Estimates, from a fitted model

For each compound: ML-estimated band gap [electron-volts]; ML-estimated volume per atom [Å³]; ML-estimated dielectric constant
Sn0.8Zr0.2SiO4 5.35 12.47 9
Li2BeSiS4 4.42 17.70 7.1
LaNaTe2 2.33 34.3 14
Cr0.1Sc0.9VO4 2.96 12.16 14
SmH2NO5 4.60 10.33 9
Cu(HSiO3)2 3.85 10.84 4.9
Sr2Zn0.99Ba0.01O2Cu2Se2 (I4/mmm) 2.23 16.88 18
Ag2ZnZr3S8 1.59 21.5 19
BaSeF 2.10 24.5 10
MnP2 (P4_12_12) 0.48 13.46 26
Ga0.4In0.6N 1.61 13.68 12
SrPd(IO3)4 (P1) 1.91 15.98 8
DyZnO3 3.98 12.35 16
Cs2MgSi3Se8 2.90 30.3 7.8
GdVTeO6 3.13 13.73 15
SrSi4B2O12 7.85 11.67 6.1
Dy2K4Cd6Ge4S19 2.91 25.1 10
Cs0.1K2.9TbSi2O7 5.72 15.70 8
SrV2Ni3H2O10 2.23 10.97 9
SrAl2S4 4.96 23.3 9
NiBiO2Br 2.27 17.20 19
CuSiAsS 1.97 18.97 11
LiBTiO4 3.86 10.03 14
CsAl0.2W1.8O6 3.38 15.57 22